Provenance: each value below was estimated by a machine-learned model emulating the named method, and none was calculated or measured. Some random noise has been added.

Our ML-estimated HSE06 estimate of the neutral binding energy (referenced to the two isolated neutral defects, positive if pairing is favoured) for the Si vacancy immediately neighbouring substitutional Cu on the N site in orthorhombic Si2N2O is about 7.7 eV.
Within the ML-estimated HSE06 approximation, the pair binding energy (energy of the isolated neutral defects minus that of the neutral pair) for Ru at an interstitial site as a nearest neighbour of the Fe_i defect in Sc2O3 (Ia-3) takes the value about 0.4 eV.
When a single Zr interstitial next to an extra Co atom between lattice sites in β-Ga2O3 is treated with ML-estimated HSE06, the pairing energy (isolated neutral defects minus neutral pair, positive if bound) is about 0.91 eV.
ML-estimated HSE06 predicts the binding energy (separated minus paired, all defects neutral) for a complex of a single Si atom replacing Ce and an interstitial H atom at nearest-neighbour separation in CeO2 to be 1.92 eV.
The ML-estimated HSE06 prediction for the binding energy (drop in energy from two distant neutral defects to one neutral pair) of an added Li atom on top of the layer and F substituting for Se on neighbouring sites in monolayer MoSe2 is 1.2 eV.
For reference, the ML-estimated HSE06 association energy (energy released on pairing, with all species neutral) for a single Cl interstitial with a single Bi atom replacing O as its nearest neighbour in TiO2 (I41/amd) is 3.0 eV.
Modelling an empty La lattice site in La2O3 (P-3m1) after capturing interstitial Na with ML-estimated HSE06, one finds that the binding energy (drop in energy from two distant neutral defects to one neutral pair) is 5.7 eV.
Applied to a vacant O site paired with substitutional Ni on the Ti site at nearest-neighbour distance in rutile TiO2, ML-estimated HSE06 gives the association energy (energy released on pairing, with all species neutral) as about 3.2 eV.
For the association energy (energy released on pairing, with all species neutral) for the As-on-Ti substitution as a nearest neighbour of the Cu interstitial in TiO2 (P42/mnm), the ML-estimated HSE06 value is about 0.34 eV.
For the neutral-pair binding energy (positive when the pair is more stable than its separate neutral parts) for B occupying one W site and the H adatom on neighbouring sites in monolayer WSe2, the ML-estimated HSE06 value is 2.16 eV.
Next is a single Hf interstitial and N at a site normally held by O on neighbouring sites in ZrSiO4, where ML-estimated HSE06 puts the neutral complex binding energy at about 6.1 eV.
We consider a vacancy on the Ga sublattice and Ta substituting for Ga in adjacent positions in the InGaAs2 (P-4m2) lattice, for which the ML-estimated HSE06 association energy (energy released on pairing, with all species neutral) is 1.53 eV.
The binding energy (energy released when two neutral defects form a neutral pair) that ML-estimated HSE06 assigns to the Na_i defect in the first coordination shell of substitutional Sb on the Si site in SiO2 is 1.91 eV.
Using ML-estimated HSE06, we find that the defect-pair binding energy (all species neutral, positive for attraction) for the first-neighbour pair formed by a single In atom replacing Al and Zn at a site normally held by Al in AlAs (F-43m) is 0.3 eV.
As for a vacancy on the Cd sublattice next to the Sb_Cd substitutional defect in CdTe, the defect binding energy (pair and separate parts all uncharged, positive means bound) with ML-estimated HSE06 comes out at 1.41 eV.
Result for F substituting for Mo and a single Mo vacancy side by side in monolayer MoTe2, ML-estimated HSE06 level, binding energy (energy released when two neutral defects form a neutral pair): about 1.5 eV.
For the nearest-neighbour configuration of the Cu_i defect and substitutional Mo on the La site in rhombohedral LaAlO3, the ML-estimated HSE06 pair binding strength (energy by which the neutral pair lies below its separate neutral constituents) is 2.6 eV.
With exchange and correlation described by ML-estimated HSE06, the pair stabilization energy (energy saved by combining two neutral defects into a neutral complex) for cubic BN with the Mn interstitial sitting right next to the V_N defect is 5.7 eV.
